Antisite Ta on the Ga sublattice (TaGa) in GaTaO4 [#13] was studied in ML-DD-RSH-CAM (remark: further charges may be stable), where its transition level above valence band (+1/0) equals 5.53 eV.